ML estimates for possibly hypothetical materials

With ML-r2SCAN+rVV10 with HSE06 band edges, we obtain for a gallium dopant on a germanium site in GeS2 (germanium disulfide) (Fdd2) (at the allowed chemical potentials that minimize its formation energy) (remark: further charges may be stable) a charge-state 0 formation energy (EF at the VB maximum) of 1.1 eV.
With ML-r2SCAN+rVV10 with HSE06 band edges, we obtain for Gd on Zn's site in Cd4ZnTe5 (R3m) (in the growth that favours it most) (remark: further charges may be stable) a charge-state 0 formation energy (EF at the VB maximum) of 1.6 eV.
Calculations on a selenium antisite on the chromium site in AuCrSe2 (gold chromium selenide) (R-3m) (at the allowed chemical potentials that minimize its formation energy) with ML-r2SCAN with HSE06 band edges (remark: further charges may be stable) yield a charge-state 0 formation energy (EF at the VB maximum) of 1.9 eV.
Calculations on a thulium dopant on a scandium site in ScInTe3 (scandium indium telluride) (Cmc21) (at the allowed chemical potentials that minimize its formation energy) with ML-r2SCAN+rVV10 with HSE06 band edges (remark: further charges may be stable) yield a charge-state 0 formation energy (EF at the VB maximum) of 0.1 eV.
With ML-r2SCAN with HSE06 band edges, we obtain for hydrogen in an interstitial position in LaNbO4 (lanthanum niobate) (C2/c) (at the allowed chemical potentials that minimize its formation energy) (remark: further charges may be stable) a charge-state 0 formation energy (EF at the VB maximum) of 2.1 eV.
With ML-r2SCAN+rVV10 with HSE06 band edges, we obtain for a sulfur antisite on the tungsten site in ordered W0.5Mo0.5S2 (Amm2) (at the allowed chemical potentials that minimize its formation energy) (remark: further charges may be stable) a charge-state 0 formation energy (EF at the VB maximum) of 3.4 eV.
With ML-r2SCAN with HSE06 band edges, we obtain for C on As's site in Be2Si2AsP3 (C2) (in the growth that favours it most) (remark: further charges may be stable) a charge-state 0 formation energy (EF at the VB maximum) of 2.4 eV.
Calculations on Au on Sn's site in Cd2Sn2As3P (C2) (in the growth that favours it most) with ML-r2SCAN+rVV10 with HSE06 band edges (remark: further charges may be stable) yield a charge-state 0 formation energy (EF at the VB maximum) of 2.0 eV.
With ML-r2SCAN with HSE06 band edges, we obtain for a chlorine dopant on a selenium site in TlPt2Se3 (thallium platinum selenide) (P-3m1) (at the allowed chemical potentials that minimize its formation energy) (remark: further charges may be stable) a charge-state 0 formation energy (EF at the VB maximum) of 1.4 eV.
Calculations on a magnesium dopant on a thulium site in RbTmO2 (rubidium thulium oxide) (R-3m) (at the allowed chemical potentials that minimize its formation energy) with ML-r2SCAN with HSE06 band edges (remark: further charges may be stable) yield a charge-state 0 formation energy (EF at the VB maximum) of 1.7 eV.
Calculations on hydrogen in an interstitial position in Ba1 Ca3 O3 Pb9 Se12 (R-3m) (at the allowed chemical potentials that minimize its formation energy) with ML-r2SCAN+rVV10 with HSE06 band edges (remark: further charges may be stable) yield a charge-state 0 formation energy (EF at the VB maximum) of 1.5 eV.
With ML-r2SCAN with HSE06 band edges, we obtain for a selenium vacancy in Cu2GaAlSe4 (copper gallium aluminum selenide) (P2221) (at the allowed chemical potentials that minimize its formation energy) (remark: further charges may be stable) a charge-state 0 formation energy (EF at the VB maximum) of 2.2 eV.
Calculations on a selenium vacancy in ordered MgSeS3 (P21/c) (at the allowed chemical potentials that minimize its formation energy) with ML-r2SCAN with HSE06 band edges (remark: further charges may be stable) yield a charge-state 0 formation energy (EF at the VB maximum) of 1.2 eV.
With ML-r2SCAN+rVV10 with HSE06 band edges, we obtain for a lanthanum dopant on a mercury site in HgS (mercury sulfide) (P3221) (at the allowed chemical potentials that minimize its formation energy) (remark: further charges may be stable) a charge-state 0 formation energy (EF at the VB maximum) of 2.0 eV.
Calculations on a silicon dopant on a phosphorus site in As1 In3 P2 (Cc) (at the allowed chemical potentials that minimize its formation energy) with ML-r2SCAN+rVV10 with HSE06 band edges (remark: further charges may be stable) yield a charge-state 0 formation energy (EF at the VB maximum) of 1.4 eV.
Calculations on Br on O's site in PrBO3 (Pnma) (in the growth that favours it most) with ML-r2SCAN with HSE06 band edges (remark: further charges may be stable) yield a charge-state 0 formation energy (EF at the VB maximum) of 4.0 eV.
Calculations on a zirconium dopant on a scandium site in AgScSe2 (silver scandium selenide) (P-3m1) (at the allowed chemical potentials that minimize its formation energy) with ML-r2SCAN with HSE06 band edges (remark: further charges may be stable) yield a charge-state 0 formation energy (EF at the VB maximum) of 1.1 eV.
With ML-r2SCAN with HSE06 band edges, we obtain for an aluminum dopant on a magnesium site in As1 B1 Mg15 S15 (R3m) (at the allowed chemical potentials that minimize its formation energy) (remark: further charges may be stable) a charge-state 0 formation energy (EF at the VB maximum) of 1.1 eV.
Calculations on a bromine dopant on a selenium site in HgBeSe2 (mercury beryllium selenide) (I-42d) (at the allowed chemical potentials that minimize its formation energy) with ML-r2SCAN with HSE06 band edges (remark: further charges may be stable) yield a charge-state 0 formation energy (EF at the VB maximum) of 1.3 eV.
Calculations on an indium dopant on an antimony site in Sb1 Se7 Sn4 (Cm) (at the allowed chemical potentials that minimize its formation energy) with ML-r2SCAN+rVV10 with HSE06 band edges (remark: further charges may be stable) yield a charge-state 0 formation energy (EF at the VB maximum) of 0.2 eV.
Calculations on a silver vacancy in Ag2InAlSe4 (silver indium aluminum selenide) (I-4) (at the allowed chemical potentials that minimize its formation energy) with ML-r2SCAN+rVV10 with HSE06 band edges (remark: further charges may be stable) yield a charge-state 0 formation energy (EF at the VB maximum) of 0.9 eV.
Calculations on La on Hg's site in Cu2HgGeS4 (Pmn21) (in the growth that favours it most) with ML-r2SCAN with HSE06 band edges (remark: further charges may be stable) yield a charge-state 0 formation energy (EF at the VB maximum) of 1.9 eV.
With ML-r2SCAN with HSE06 band edges, we obtain for a chlorine dopant on an oxygen site in BiPO4 (bismuth phosphate) (P21/m) (at the allowed chemical potentials that minimize its formation energy) (remark: further charges may be stable) a charge-state 0 formation energy (EF at the VB maximum) of 2.7 eV.
With ML-r2SCAN+rVV10 with HSE06 band edges, we obtain for Cd on Cu's site in Cu2CdSiTe4 (I-42m) (in the growth that favours it most) (remark: further charges may be stable) a charge-state 0 formation energy (EF at the VB maximum) of 1.4 eV.
Calculations on Se vacancy in ZrP2SeS8 (P-3m1) (in the growth that favours it most) with ML-r2SCAN+rVV10 with HSE06 band edges (remark: further charges may be stable) yield a charge-state 0 formation energy (EF at the VB maximum) of 0.7 eV.
Calculations on O vacancy in Mg2B4Si5O18 (Cccm) (in the growth that favours it most) with ML-r2SCAN with HSE06 band edges (remark: further charges may be stable) yield a charge-state 0 formation energy (EF at the VB maximum) of 2.1 eV.
Calculations on an antimony dopant on a tin site in BaSn2O3 (barium tin oxide) (C2/c) (at the allowed chemical potentials that minimize its formation energy) with ML-r2SCAN with HSE06 band edges (remark: further charges may be stable) yield a charge-state 0 formation energy (EF at the VB maximum) of 1.1 eV.
Calculations on Sb on Ge's site in Ca2GeO4 (Pnma) (in the growth that favours it most) with ML-r2SCAN with HSE06 band edges (remark: further charges may be stable) yield a charge-state 0 formation energy (EF at the VB maximum) of 1.4 eV.
With ML-r2SCAN+rVV10 with HSE06 band edges, we obtain for a fluorine dopant on a tellurium site in ordered Mg0.2Cd0.8Te (I-4m2) (at the allowed chemical potentials that minimize its formation energy) (remark: further charges may be stable) a charge-state 0 formation energy (EF at the VB maximum) of 2.6 eV.
Calculations on a fluorine dopant on a sulfur site in Al1 Ge1 S3 Tl1 (P21/m) (at the allowed chemical potentials that minimize its formation energy) with ML-r2SCAN with HSE06 band edges (remark: further charges may be stable) yield a charge-state 0 formation energy (EF at the VB maximum) of 1.6 eV.
With ML-r2SCAN+rVV10 with HSE06 band edges, we obtain for Nb on Mo's site in In2MoO4(TeO3)2 (P21/c) (in the growth that favours it most) (remark: further charges may be stable) a charge-state 0 formation energy (EF at the VB maximum) of 2.4 eV.
Calculations on a tellurium dopant on an arsenic site in B6As (boron subarsenide) (R-3m) (at the allowed chemical potentials that minimize its formation energy) with ML-r2SCAN with HSE06 band edges (remark: further charges may be stable) yield a charge-state 0 formation energy (EF at the VB maximum) of 1.8 eV.